Output of a DFT surrogate for materials that may not exist

Q: What does ML-r2SCAN with HSE06 band edges give for a substitutional N impurity at the O site in BeTa2O6 (beryllium tantalum oxide) in Pbcn (remark: further charges may be stable)?
A: The transition level above valence band (0/-1) is 2.0 eV.

Task: estimate the ML-r2SCAN+U and HSE06 result for GdZr7Mn2Fe7Sb7O47 in P-31c.
Answer: static permittivity 21

Task: estimate the ML-HSE06 result for SrSiV2O8 in C2/m.
Answer: electronic permittivity 3.4

Q: What does ML-r2SCAN give for the (110) surface of Mg2Ir5SiB2 in P4/mbm?
A: The work function is 4.5 eV.

Q: What does ML-r2SCAN give for intermetallic Pb5Y7 in Immm?
A: The energy of formation is -0.7 eV/atom.

Q: What does ML-r2SCAN+rVV10 give for amorphous Ni72Al28 oxide (remark: a learned potential made the glass)?
A: The formation energy is -2.1 eV/atom.

Q: What does ML-HSE06 give for LiMg2Ge4N7 in P21?
A: The predicted band gap is 4.0 eV.

Q: What does ML-r2SCAN+rVV10 give for amorphous Zr46Y24Hf20Al10 oxide (remark: a learned potential made the glass)?
A: The formation energy is -3.7 eV/atom.